These calculated values have been blurred a little, so none is exact.

The approximate r2SCAN meta-GGA data give the most negative segregation energy for Sb in Ni at 600 K as -1.08 eV.
We report the approximate r2SCAN meta-GGA most negative segregation energy for Si in Ti at 400 K as about -0.24 eV.
The short answer is that the approximate r2SCAN meta-GGA most negative segregation energy for the Cd impurity in Ta at T = 550 K is -0.46 eV.
The most negative segregation energy that approximate r2SCAN meta-GGA assigns to the vanadium impurity in Mo at T = 500 K is about 0.3 eV.
Using approximate r2SCAN meta-GGA, we find that the most negative segregation energy for Zn in W at 750 K is about -1.22 eV.
This section concerns Ag in W at 800 K, whose most negative segregation energy in approximate r2SCAN meta-GGA is -1.67 eV.
In this work, the most negative segregation energy for the Mn impurity in Pt at T = 700 K at the approximate r2SCAN meta-GGA level is 0.1 eV.
Modelling the Ag impurity in Co at T = 900 K with approximate r2SCAN meta-GGA, one finds that the most negative segregation energy is -1.42 eV.
For reference, the approximate r2SCAN meta-GGA most negative segregation energy for the Pd impurity in Ir at T = 500 K is -0.6 eV.
With exchange and correlation described by approximate r2SCAN meta-GGA, the most negative segregation energy for the Tl impurity in W at T = 900 K is about -2.2 eV.
Note that the approximate r2SCAN meta-GGA most negative segregation energy for Si in Pd at 400 K is about -1.86 eV.
Approximate r2SCAN meta-GGA | the Te impurity in Rh at T = 700 K | most negative segregation energy | about -1.19 eV
The approximate r2SCAN meta-GGA number for the most negative segregation energy of the vanadium impurity in Ti at T = 600 K is about -0.4 eV.
For the most negative segregation energy of Ti in Au at 750 K, approximate r2SCAN meta-GGA yields about -0.26 eV.
The short answer is that the approximate r2SCAN meta-GGA most negative segregation energy for the K impurity in Au at T = 650 K is about -0.89 eV.
